Surrogate-model predictions

ML-predicted r2SCAN predicts that I_O–V_O pair in charge state +1 in Ga2O3 (β-phase) has a migration energy of 3.6 eV.